Formula  Symmetry  System  Method  Remark  Result
monoclinic Ba9 Be3 N23 P9  Cc  -  ML-r²SCAN  -  average linear thermal expansion coefficient at 300 K 7 ppm/K
IrO2 (110)/single-layer antimonene junction  -  -  ML-r2SCAN+rVV10 with HSE06 band edges  this method failed a lab check  n-type Schottky barrier height 0.8 eV
(0001)-oriented trigonal Be1 Ni2 Si2 surface  P-3m1  -  ML-r²SCAN  -  work function 5.1 eV
tetragonal Nb3B2 (100)/orthorhombic As2SO6 (001)  -  -  ML-r2SCAN+rVV10  this method failed a lab check  work of separation W_sep 2.5 J m-2
rhombohedral Ca1 Hf8 O17  R3  Ta_{Ca} defect  ML-r2SCAN with HSE06 band edges  further charges may be stable  (0/-1) CTL above the VBM 5.1 eV
orthorhombic InS (100)/orthorhombic KAs (001) heterojunction  -  -  ML-r2SCAN+rVV10 with HSE06 band edges  -  valence band offset (film relative to the substrate) -1.9 eV
triclinic F4 In1 Ni1  P-1  -  ML-r²SCAN  -  effective mass of holes 5 m0
LaAl0.25Sc0.75O3/K0.5Na0.5Ta0.75Nb0.25O3 heterojunction, coherently strained to (001)-oriented Na0.5Ag0.5Ta0.5Nb0.5O3  -  -  an ML model of a dielectric-dependent hybrid with spin–orbit coupling  this method failed a lab check  valence band offset (first layer relative to the second layer) 0.2 eV
monolayer HfS2 on PdBi2  -  -  ML-r2SCAN+rVV10 with HSE06 band edges  this method failed a lab check  n-type Schottky barrier height 0.2 eV
R3m BaTiO3(11-20) on Cmcm InVO4(011), fit 2  -  -  ML-r2SCAN+rVV10 with HSE06 band edges  -  valence band offset (film relative to the substrate) 0.8 eV
amorphous Ca0.6Ge0.4O1.02N0.25 on GaN  -  -  ML-r2SCAN with hybrid band edges  a learned potential made the glass; this method failed a lab check  conduction band offset (insulator relative to the semiconductor) 1.0 eV
face-centered cubic Pd (100)/cubic GaAs (110)  -  -  ML-r2SCAN+rVV10  this method failed a lab check  work of separation W_sep 2.8 J m-2
CuZn(110) on Sn-ended CaSnO3(010) (orthorhombic perovskite structure)  -  -  ML-r2SCAN+rVV10 with HSE06 band edges  -  n-type Schottky barrier height 1.3 eV
tetragonal WO3 (001)/cubic Ge (110) heterojunction  -  -  ML-r2SCAN+rVV10 with HSE06 band edges  -  valence band offset (film relative to the substrate) -2.5 eV
trigonal Ca1 O6 Te1 Ti1  P312  temperature: 300  ML-r²SCAN  -  r2SCAN-BTE orientationally averaged lattice thermal conductivity at 300 K in the isotopically pure limit 7 W/mK
CaAl2O4  Pnma  (210) surface  ML-r²SCAN  -  ionization energy 5.9 eV
orthorhombic Co1 I1 O8 Sc2  Cmmm  -  ML-r2SCAN0  -  static k value 15
Si0.9375Ge0.0625/Si0.6875Ge0.3125 heterojunction, coherently strained to (001)-oriented Si0.75Ge0.25  -  -  ML-HSE06 with spin–orbit coupling  this method failed a lab check  valence band offset (first layer relative to the second layer) -0.2 eV
(100)-oriented cubic Ag1 Ni1 Te1 surface  P213  -  an ML model of the study of adsorption in HSE06+D4 (starting from r2SCAN's structures)  -  S* adsorption energy ΔE_ads (hybrid DFT, HSE06+D4) -0.3 eV
Co(0001) on KBr(001) (rock salt structure)  -  -  ML-r2SCAN+rVV10 with HSE06 band edges  -  n-type Schottky barrier height 2.3 eV
cubic F6 Li1 Rb2 Y1  Fm-3m  -  ML-r²SCAN  -  conduction-band effective mass 0.6 m0
amorphous Ba23Te66Sn11  -  -  ML-r2SCAN with HSE06's shift  a learned potential made the glass; this method failed a lab check  estimated optical band gap E_g from the Tauc plot 1.0 eV
amorphous SnZrO4 on GaSb  -  -  ML-r2SCAN with hybrid band edges  a learned potential made the glass; this method failed a lab check  conduction band offset (insulator relative to the semiconductor) 0.4 eV
(001)-oriented tetragonal Al3 Rh1 Sr1 surface  P4/nmm  -  ML-r²SCAN  -  work function 2.4 eV